Surrogate-model predictions

ZrO2 in P42/nmc, migration of interstitial Ni, tetragonal, charge +2
functional: ML-estimated r2SCAN
energy barrier for diffusion (excluding formation): 2.3 eV